Surrogate-model predictions

| crystal | theory | remark | W_sep [J/m2] |
|---|---|---|---|
| cubic Co (111) deposited on tetragonal BaTe₂ (101) | ML-estimated r2SCAN+rVV10 | this method failed a lab check: work of separation | 1.83 |
| orthorhombic TaB (001) deposited on hexagonal Tc (101̄0) | ML-estimated r2SCAN+rVV10 | - | 6.06 |
| Au(001) on HfN(110) (rock salt structure) | ML-estimated r2SCAN+rVV10 | this method has passed no lab check, and failed one on pairs that react | 3.05 |
| cubic HoMg (110) deposited on cubic SrF₂ (111) | ML-estimated r2SCAN+rVV10 | this method failed a lab check: work of separation | 0.61 |
| P4/nmm LaOBr(001) on Fm-3m CsH(100) | ML-estimated r2SCAN+rVV10 | - | 0.19 |
| orthorhombic Au₂O₃ (100) deposited on cubic PbS (111) | ML-estimated r2SCAN+rVV10 | - | 1.24 |
| cubic VIr₃ (111) deposited on rhombohedral ZnPtF₆ (011̄2) | ML-estimated r2SCAN+rVV10 | this method failed a lab check: work of separation | 1.28 |
| orthorhombic NbB (001) deposited on cubic NiMnSb (100) | ML-estimated r2SCAN+rVV10 | - | 4.04 |